Values estimated by a neural network for known or invented materials (not calculations):

Formula; Space group; Functional; Vibrational Helmholtz free energy at 50 K [meV atom⁻¹]
Cr4AlAgSe8; No. 216; ML-r2SCAN; 33.1